Surrogate-model predictions

[ML-HSE06] 4H-SiC, C_Si-Ti_Si complex: charge-conserving binding energy for C_Si(0) + Ti_Si(0) → C_Si–Ti_Si(0) = 0.07 eV
[ML-HSE06] baddeleyite-type HfO2, La_Hf-Mn_Hf complex: energy lowering upon pairing, La_Hf(-1) + Mn_Hf(-2) → La_Hf–Mn_Hf(-3) = -0.17 eV